Estimated by a model fitted to DFT

{"compound": "AlAs", "space_group": "F-43m", "system": "interstitial iodine diffusion, zinc-blende, charge -1", "method": "estimated HSE06", "migration energy [eV]": 1.18}
{"compound": "ZnTe", "system": "vacancy-mediated La_Zn (V_Zn partner), q = -1, zinc-blende", "method": "ML-r2SCAN", "energy barrier for diffusion (excluding formation) [eV]": 1.67}
{"compound": "SiC", "space_group": "P63mc", "system": "Ba migration by the vacancy mechanism, 4H, on Si's site, paired with a vacancy of Si, charge 0", "method": "surrogate r2SCAN", "migration energy [eV]": 5.13}
{"compound": "monoclinic ZrO2", "system": "-2 state of Zr-site Ni with an adjacent Zr vacancy", "method": "ML-predicted HSE06", "migration barrier [eV]": 3.12}
{"compound": "Sc2O3", "space_group": "Ia-3", "system": "Co on interstitial sites [+3], bixbyite", "method": "ML-HSE06", "kinetic barrier to long-range diffusion [eV]": 1.89}
{"compound": "AlN", "space_group": "P63mc", "system": "+2 state of vacancy-mediated Te_N (V_N partner), wurtzite", "method": "surrogate r2SCAN", "diffusion barrier [eV]": 4.8}
{"compound": "ZnO", "space_group": "P63mc", "system": "interstitially diffusing In with charge +3, wurtzite", "method": "surrogate HSE06", "long-range migration barrier [eV]": 1.13}
{"compound": "zircon, ZrSiO4", "system": "mobile interstitial In in charge state +1", "method": "ML-estimated r2SCAN", "migration enthalpy [eV]": 0.18}